compound	space group	theory	electron-phonon resistivity at 300 K [micro-ohm cm]
orthorhombic SrAl	#63	ML-r2SCAN	42.5
orthorhombic NbPdGa	#62	ML-r2SCAN	48
tetragonal CaRhGe	#129	ML-PBEsol	31.0
IrTc2Si	P4/mmm	ML-r2SCAN	19.6